# A fitted model's guesses

Q: What does ML-r²SCAN+rVV10 give for F8MgO2V2 [C2/m, no. 12] (T/K = 300)?
A: The isochoric heat capacity is 2.37 MJ/(m³ K).